- CdC4O4 (I4/mcm, No. 140): ML-DFT-r2SCAN highest polar longitudinal frequency 1878 cm-1
- Ta3O7Cl (Cm, No. 8): ML-DFT-r2SCAN highest polar longitudinal frequency 979 cm-1
- ordered Cd0.5Mg0.5Se (P3m1, No. 156): ML-r2SCAN+rVV10 and r2SCAN highest polar longitudinal frequency 315 cm-1
- SrCl2 (P2_1/c, No. 14): ML-DFT-r2SCAN highest polar longitudinal frequency 246 cm-1
- Ba2Mg3Be3Cd2Se10 (P2, No. 3): ML-DFT-r2SCAN highest polar longitudinal frequency 521 cm-1
- Ba2Y2ScAlSe9 (P2, No. 3): ML-r2SCAN+rVV10 and r2SCAN highest polar longitudinal frequency 414 cm-1
- La2TeSO (P2_12_12_1, No. 19): ML-r2SCAN and r2SCAN+rVV10 highest polar longitudinal frequency 463 cm-1
- Ba12Zr9W2O36 (Cmmm): ML-DFT-r2SCAN highest polar longitudinal frequency 788 cm-1